Estimates for ideal, clean interfaces

SrF<sub>2</sub>(110) covered by MoSe<sub>2</sub>(0001) was studied in ML-r²SCAN+rVV10, where its work of separation equals 0.3 J/m².
Within ML-r²SCAN+rVV10, TaRu(101) covered by Ru<sub>2</sub>B<sub>3</sub>(10-12) is found to have a work of separation of 5.5 J/m².
Within ML-r²SCAN+rVV10, Li(110) covered by Ni<sub>3</sub>Si(100) is found to have a work of separation of 2.5 J/m².
MoP<sub>2</sub>(010) covered by PtSi(101) was studied in ML-r²SCAN+rVV10, where its work of separation equals 1.7 J/m².
Within ML-r²SCAN+rVV10, YH<sub>2</sub>(111) covered by LiZn(111) is found to have a work of separation of 0.9 J/m².
Within ML-r²SCAN+rVV10, cubic CdSe(100) covered by Cu<sub>2</sub>CdSnTe<sub>4</sub>(001) is found to have a work of separation of 1 J/m².
Within ML-r²SCAN+rVV10, P-3m1 Pr2O2S(0001) on F-43m InP(111)B is found to have a work of separation of 0.9 J/m².
Zr<sub>5</sub>Si<sub>3</sub>(10-11) covered by TiO(001) was studied in ML-r²SCAN+rVV10, where its work of separation equals 3.1 J/m².
Ca<sub>2</sub>Ge(100) covered by BaMg<sub>2</sub>Sb<sub>2</sub>(10-11) was studied in ML-r²SCAN+rVV10, where its work of separation equals 0.9 J/m².
Cmc21 Ag5SbS4(010) on R-3m Bi2Te3(0001) was studied in ML-r²SCAN+rVV10, where its work of separation equals 0.3 J/m².
Within ML-r²SCAN+rVV10, AgScSe<sub>2</sub>(10-10) covered by Au(111) (remark: this method failed a lab check: work of separation) is found to have a work of separation of 1.1 J/m².
CrB<sub>4</sub>(100) covered by Ca(111) was studied in ML-r²SCAN+rVV10, where its work of separation equals 3.2 J/m².
PtCoO<sub>2</sub>(0001) covered by Nb<sub>3</sub>Au(111) was studied in ML-r²SCAN+rVV10, where its work of separation equals 6.3 J/m².
Within ML-r²SCAN+rVV10, the Sr(111)/WSi<sub>2</sub>(110) interface (remark: this method has passed no lab check, and failed one on pairs that react) is found to have a work of separation of 1.8 J/m².
Within ML-r²SCAN+rVV10, Pm-3m SrHg(100) on P63/mmc Tc(10-10) is found to have a work of separation of 2.5 J/m².
PbS(100) covered by KrF<sub>2</sub>(112) was studied in ML-r²SCAN+rVV10, where its work of separation equals 1 J/m².
Within ML-r²SCAN+rVV10, TeO<sub>2</sub>(110) covered by CuGaSe<sub>2</sub>(101) is found to have a work of separation of 0.7 J/m².
Within ML-r²SCAN+rVV10, the Pd(111)/V-terminated V<sub>2</sub>AlC(0001) interface (remark: this method has passed no lab check, and failed one on pairs that react) is found to have a work of separation of 5.4 J/m².
NdGaO<sub>3</sub>(001) covered by CaAg(001) was studied in ML-r²SCAN+rVV10 (remark: this method failed a lab check: work of separation), where its work of separation equals 1.6 J/m².
Within ML-r²SCAN+rVV10, Fe<sub>3</sub>O<sub>4</sub>(100) covered by LaGa<sub>2</sub>(10-12) is found to have a work of separation of 1.7 J/m².
Within ML-r²SCAN+rVV10, the Ag(111)/Si-terminated Mo<sub>5</sub>Si<sub>3</sub>(110) interface (remark: this method has passed no lab check, and failed one on pairs that react) is found to have a work of separation of 2 J/m².
Within ML-r²SCAN+rVV10, Ca<sub>2</sub>SnO<sub>4</sub>(010) covered by Xe(111) is found to have a work of separation of 0.2 J/m².
Within ML-r²SCAN+rVV10, Pd<sub>20</sub>Te<sub>7</sub>(11-20) covered by NbIr<sub>3</sub>(100) is found to have a work of separation of 4.1 J/m².
Within ML-r²SCAN+rVV10, Pm-3m LaCd(111) on Fm-3m Co2FeAl(100) is found to have a work of separation of 3.1 J/m².